Estimated by a model fitted to DFT

At the ML-estimated HSE06 level, C on N's site next to Fe on Al's site in wurtzite AlN (space group P63mc) shows a binding energy (positive if they attract) (C_N(0) + Fe_Al(0) → C_N–Fe_Al(0)) of 0.88 eV.
According to estimated HSE06, the (Si_Zr + Sn_Zr) complex in monoclinic zirconium oxide has a binding energy (positive if they attract) (Fermi level at mid-gap) of 0.31 eV.
According to ML-predicted r²SCAN, P migration by the interstitial mechanism in Al2O3 (space group R-3c) (corundum, charge +3) has a migration barrier of 2.78 eV.
According to ML-predicted HSE06, interstitial Cl next to interstitial Cr in 4H-SiC (space group P63mc) has a binding energy (positive if they attract) (Fermi level at the conduction band's bottom) of 0.78 eV.
According to ML-predicted HSE06, the (F_i + Li_i) complex in alpha-quartz silicon(IV) oxide (remark: shallow levels aren't counted) has a transition level above valence band (0/-2) of 7.61 eV.
At the ML-predicted HSE06 level, the (Ti_Hf + Cr_i) complex in monoclinic hafnium dioxide shows a binding energy (positive if they attract) (Ti_Hf(0) + Cr_i(+4) → Ti_Hf–Cr_i(+4)) of 0.64 eV.
At the surrogate HSE06 level, the (C_Si + Ta_Si) complex in elemental silicon-I (remark: shallow levels aren't counted) shows a transition level below conduction band (+1/0) of 0.41 eV.
According to ML-predicted HSE06, the (N_i + Ni_i) complex in wurtzite gallium mononitride (remark: shallow levels aren't counted) has a transition level above valence band (+1/0) of 1.94 eV.
At the ML-predicted HSE06 level, the (Hf_Mg + Vac_Mg) complex in rocksalt magnesium monoxide (remark: shallow levels aren't counted) shows a transition level above valence band (+1/0) of 0.43 eV.
At the ML-estimated HSE06 level, the (C_O + C_i) complex in beta-gallia shows a binding energy (positive if they attract) (Fermi level at the conduction band's bottom) of 1.81 eV.
According to estimated HSE06, the (Na_Zn + Sb_Ga) complex in indium gallium zinc oxide (space group P2/m) (an ordered alloy) has a binding energy (positive if they attract) (between neutral defects) of 3.35 eV.
At the estimated HSE06 level, C on O's site next to Lu on Be's site in wurtzite BeO (space group P63mc) (remark: shallow levels aren't counted) shows a transition level above valence band (+1/0) of 3.52 eV.